ML estimates for known or invented materials:

According to ML-r²SCAN with HSE06 band edges, Mo3Si/6H-SiC(0001) (remark: this method failed a lab check) has a barrier height Φ_Bn of 0.94 eV.